Estimated by a model fitted to DFT

Formula  Space group  Case  Functional  Result
Ge-I  -  S$_{\mathrm{Ge}}$–Ni$_{\mathrm{i}}$ complex  estimated hybrid DFT (HSE06)  pair binding energy (S$_{\mathrm{Ge}}^{0}$ + Ni$_{\mathrm{i}}^{0}$ ⇌ (S$_{\mathrm{Ge}}$-Ni$_{\mathrm{i}}$)$^{0}$, energy cost of separating the pair) 0.46 eV
alpha-quartz GeO$_{2}$  -  Fe$_{\mathrm{Ge}}$–Y$_{\mathrm{Ge}}$ complex  estimated hybrid DFT (HSE06)  pair binding energy (Fe$_{\mathrm{Ge}}^{+}$ + Y$_{\mathrm{Ge}}^{+}$ ⇌ (Fe$_{\mathrm{Ge}}$-Y$_{\mathrm{Ge}}$)$^{2+}$, energy cost of separating the pair) 0.61 eV
h-BN  P63/mmc  I on N's site next to Re on B's site  estimated hybrid DFT (HSE06)  pair binding energy (I$_{\mathrm{N}}^{+}$ + Re$_{\mathrm{B}}^{0}$ ⇌ (I$_{\mathrm{N}}$-Re$_{\mathrm{B}}$)$^{+}$, energy cost of separating the pair) 3.01 eV
ZrSiO$_{4}$  I4$_{1}$/amd  Al$_{\mathrm{Zr}}$–Mg$_{\mathrm{Zr}}$ complex  ML-hybrid DFT (HSE06)  pair binding energy (Al$_{\mathrm{Zr}}^{-}$ + Mg$_{\mathrm{Zr}}^{-}$ ⇌ (Al$_{\mathrm{Zr}}$-Mg$_{\mathrm{Zr}}$)$^{2-}$, energy cost of separating the pair) 0.27 eV